These calculated values have been blurred a little, so none is exact

| Crystal | System | Theory | Result |
|---|---|---|---|
| polar orthorhombic HfO2 | Ti occupying one Hf site paired with the Al-on-Hf substitution at nearest-neighbour distance | approximate HSE06 | transition level for -2/-3 relative to the VBM 5.55 eV |
| 4H-SiC | nearest-neighbor pair of a V_C vacancy and substitutional B on the C sublattice | approximate HSE06 | binding energy (positive if they attract) (B_C(-1) + v_C(+1) → B_C–v_C(0)) 1.12 eV |